At the ML-r2SCAN meta-GGA level, amorphous Y65Se35 oxynitride with 32% N (remark: a learned potential made the glass) shows a formation energy of -2.43 eV/atom.
At the ML-r2SCAN meta-GGA level, PdCo2ScMg3La2 (Cmcm, no. 63) shows a shear modulus of 23.8 GPa.
According to ML-r2SCAN+rVV10, the (011) surface plane of YSbS4 (P2/m, no. 10) (from the bulk band edges) has an ionization energy of 6.27 eV.
At the ML-r2SCAN+rVV10 level, B-C-Cu glass (23 at.% C and 22 at.% Cu, balance B, 2.491 g/cm3) (remark: a learned potential made the glass) shows a Young's modulus of 273 GPa.
At the ML-r2SCAN+D3 level, amorphous As31Ge9Se60 (remark: a learned potential made the glass) shows a predicted gap without tail states of 1.76 eV.
At the ML-r2SCAN+rVV10 level, Na8OBr3Cl3 (Pm) shows a mean electron mass of 0.42 m_e.
At the ML-r2SCAN+rVV10 level, C2/m TaTe2(20-1) on I41md NbP(101), fit 2 (remark: this method failed a lab check) shows a work of separation of 1.02 J/m².
At the ML-r2SCAN meta-GGA level, Mn3Zn11 (Immm) shows a bulk modulus of 89 GPa.
At the ML-r2SCAN+rVV10 level, HgIn4Sb4Te (R3m) (at 300 K) shows an isotopically pure lattice thermal conductivity of 2.19 W/(m K).
At the ML-r2SCAN+rVV10 level, S-Ge-Te glass (38 at.% Ge and 16 at.% Te, balance S) (remark: a learned potential made the glass) shows a Young's modulus of 22.5 GPa.
According to ML-r2SCAN meta-GGA, tantalum lanthanum oxide glass (La/(Ta+La) = 0.27) (remark: a learned potential made the glass) has a static dielectric constant of 19.8.
According to ML-r2SCAN+rVV10, Ta(110) on TiSi(001) (FeB structure) (remark: this method failed a lab check) has a work of separation of 4.01 J/m².
At the ML-r2SCAN+rVV10 level, ZrC(100) [Fm-3m] grown on TiSi2(001) [Fddd] (remark: this method failed a lab check) shows a work of separation of 2.60 J/m².
According to ML-r2SCAN+rVV10, CuScSnS4 (Imma) (temperature: 300) has a mean lattice thermal conductivity with one isotope of each element at 300 K by the Boltzmann equation in r2SCAN of 5.0 W/(m K).
According to ML-r2SCAN meta-GGA, Pb2InHf4N2 (P6_3/mmc, no. 194) has a predicted band gap of 0.00 eV.
At the ML-r2SCAN meta-GGA level, Fe-B-Co-C glass (21 at.% B, 13 at.% Co and 8 at.% C, balance Fe) (remark: a learned potential made the glass) shows a density of 7.34 g/cm³.